Crystal & Symmetry & Theory & Remark & Highest zone-center phonon frequency [cm⁻¹] \\
\hline
MgLi$_2$ & C2/m, monoclinic & ML-r²SCAN & without LO-TO splitting & 396 \\
Y$_2$O$_2$SiN$_2$ & P6$_3$/mmc, hexagonal & ML-r²SCAN & without LO-TO splitting & 1004 \\
PbSnTl$_2$Rb$_2$F$_{10}$ & P$\bar{3}$m1, trigonal & ML-r2SCAN0 & without LO-TO splitting & 534 \\
GaSr$_2$SbS$_5$ & Pnma, orthorhombic & ML-r2SCAN+rVV10 & without LO-TO splitting & 393 \\
Cs2Na2CrSbRu2O12 & P-1 & ML-r²SCAN & without LO-TO splitting & 782 \\
Ca$_2$Ba$_2$Sb$_2$S & I4/mmm, tetragonal & ML-r2SCAN+rVV10 & without LO-TO splitting & 377 \\
Ge$_6$C & R$\bar{3}$m, rhombohedral & ML-r²SCAN & without LO-TO splitting & 648 \\
P$_8$Se$_7$ & P$\bar{3}$m1, trigonal & ML-r2SCAN+rVV10 & without LO-TO splitting & 474 \\
Ga$_3$InS$_5$ & C2, monoclinic & ML-r2SCAN+rVV10 & without LO-TO splitting & 398 \\
Mo$_3$SCl$_7$ & P3m1, trigonal & ML-r2SCAN+U & without LO-TO splitting & 385 \\
SnAg$_4$Se$_5$ & P1, triclinic & ML-r2SCAN+rVV10 & without LO-TO splitting & 242 \\
SnCaBa & P4/nmm, tetragonal & ML-r²SCAN & without LO-TO splitting & 190 \\
double perovskite barium neodymium niobate & - & ML-r²SCAN & without LO-TO splitting & 788 \\
Ag$_6$GeF$_{12}$ & R$\bar{3}$, rhombohedral & ML-r²SCAN & without LO-TO splitting & 596 \\
RbTaS5 & P21/c & ML-r2SCAN+rVV10 & without LO-TO splitting & 521 \\
BaMnO2Se & Cmcm & ML-r²SCAN & without LO-TO splitting & 652 \\
Gd$_6$PRuO$_{14}$ & P$\bar{6}$, hexagonal & ML-r²SCAN & without LO-TO splitting & 903 \\
Sc5BTe4 & P6/mmm & ML-r2SCAN+rVV10 & without LO-TO splitting & 493 \\
AsS2 & P21 & ML-r2SCAN+rVV10 & without LO-TO splitting & 471 \\
NbHfMnRb$_5$O$_5$F$_6$ & P4, tetragonal & ML-PBEsol+U & without LO-TO splitting & 788 \\
Cs3Al3OSe4S & P-4m2 & ML-r²SCAN & without LO-TO splitting & 691 \\
Ti$_3$Ta$_2$Fr$_6$Si$_9$O$_{32}$ & P6$_3$/m, hexagonal & ML-r²SCAN & without LO-TO splitting & 1163 \\
NbPrLiCsO$_5$ & P4/nmm, tetragonal & ML-r²SCAN & without LO-TO splitting & 832 \\
RbCdCoSnF7 & P21/c & ML-r2SCAN0 & without LO-TO splitting & 497 \\
Be$_2$Sm$_2$GeO$_7$ & P$\bar{4}$2$_1$m, tetragonal & ML-r²SCAN & without LO-TO splitting & 957 \\
PuPa6Cl2O16 & Cm & ML-r2SCAN+rVV10 & without LO-TO splitting & 702 \\
In$_2$BaF$_{10}$ & Pmc2$_1$, orthorhombic & ML-r²SCAN & without LO-TO splitting & 604 \\
MoMgRb$_4$N$_4$ & I222, orthorhombic & ML-r²SCAN & without LO-TO splitting & 847 \\
BiZnRaF & P2$_1$/c, monoclinic & ML-r2SCAN+rVV10 & without LO-TO splitting & 249 \\
Nb$_3$FeSr$_2$Rb$_2$O$_{12}$ & R3m, rhombohedral & ML-PBEsol+U & without LO-TO splitting & 842 \\
Cs3As2 & C2/c & ML-r2SCAN+rVV10 & without LO-TO splitting & 225 \\
B22P3Br4 & P-3m1 & ML-r²SCAN & without LO-TO splitting & 1152 \\